Estimated by a model fitted to DFT

* R-3c Ti2O3(01-12) on Pm-3m VTc(110): ML-estimated r²SCAN+rVV10 work of separation 3.08 J/m²
* film of ZrTe5(010) on body-centered cubic W(111): ML-estimated r²SCAN+rVV10 work of separation 1.91 J/m²
* film of W2C(010) on YSi(010): ML-estimated r²SCAN+rVV10 work of separation 2.93 J/m²
* film of Ag2F(10-10) on Co2FeAl(100): ML-estimated r²SCAN+rVV10 work of separation 2.88 J/m²
* V(110) on LiYF4(101) (scheelite structure): ML-estimated r²SCAN+rVV10 (remark: this method failed a lab check: a work of adhesion's change between two substrates) work of separation 0.76 J/m²
* film of Pd(110) on LaYO3(110): ML-estimated r²SCAN+rVV10 (remark: this method failed a lab check: work of separation) work of separation 1.55 J/m²
* Pm-3m PrB6(111) on Fm-3m Pt(111): ML-estimated r²SCAN+rVV10 work of separation 3.33 J/m²
* film of TaN(10-10) (P-6m2) on Fe2B(211): ML-estimated r²SCAN+rVV10 work of separation 2.44 J/m²
* P2/c ZnWO4(110) on P21/m PbTi3O7(001): ML-estimated r²SCAN+rVV10 work of separation 1.28 J/m²
* I4/mmm La2BiO2(101) on I4/mmm WSi2(101): ML-estimated r²SCAN+rVV10 work of separation 1.42 J/m²
* film of BaPd(010) on ScPO4(110): ML-estimated r²SCAN+rVV10 (remark: this method failed a lab check: work of separation) work of separation 0.68 J/m²
* I4/mmm La2BiO2(103) on Cmcm Y3Ge4(001): ML-estimated r²SCAN+rVV10 work of separation 1.26 J/m²
* ZnTiO3(10−14)/Nb(110) interface: ML-estimated r²SCAN+rVV10 (remark: this method failed a lab check: a work of adhesion's change between two substrates) work of separation 2.7 J/m²
* film of Ir(110) on Mo(100): ML-estimated r²SCAN+rVV10 work of separation 5.79 J/m²
* film of Ni2In3(10-10) on Pt2Ge(10-10): ML-estimated r²SCAN+rVV10 work of separation 2.8 J/m²
* film of Ta2N(10-10) on PrMg(111): ML-estimated r²SCAN+rVV10 work of separation 3 J/m²